Machine-learning estimates, not calculations

{"formula": "tetragonal niobium arsenide (101) deposited on orthorhombic Fe3Al2Si4(001)", "xc": "ML-predicted r²SCAN+rVV10", "interface separation energy [J/m2]": 4.3}
{"formula": "tetragonal FeNi(101) deposited on trigonal barium antimonate (11-20)", "xc": "ML-predicted r²SCAN+rVV10", "remark": "this method failed a lab check: work of separation", "interface separation energy [J/m2]": 2.8}
{"formula": "rhombohedral barium hexafluorostannate (01-12) deposited on trigonal germanium dioxide (01-11)", "xc": "ML-predicted r²SCAN+rVV10", "interface separation energy [J/m2]": 1.3}
{"formula": "α2-Ti3Al(0001) deposited on rhombohedral PdCoO2(01-15)", "xc": "ML-predicted r²SCAN+rVV10", "interface separation energy [J/m2]": 5}